Estimates, from a fitted model

Columns: ML-estimated formation enthalpy [eV/atom]; ML-estimated Youngs modulus [GPa]; ML-estimated Debye temperature [K]; ML-estimated heat conductivity [W/(m K)]
Ti3Ni2C2S12 -0.74, 48.6, 274, 2.26
KCdBr3 -1.48, 24.4, 155, 0.56
CsZnAgBr4 -1.26, 14.2, 110, 0.331
PdBr -0.36, 30.9, 158, 8.1
CeLa5O7Se2 -3.57, 121, 317, 2.74
CeSr5Si3Ge3 -0.66, 79, 274, 1.15
Sb6O7 -1.35, 57, 263, 3.11
Ca14Ga19 -0.49, 73, 325, 16.8